Machine-learning estimates, not calculations

{"formula": "4H-carborundum", "case": "interstitial Cl neighboring a B-for-C substitution", "xc": "estimated HSE06", "pairing energy for neutral pair from neutral constituents (positive means attraction) [eV]": 4}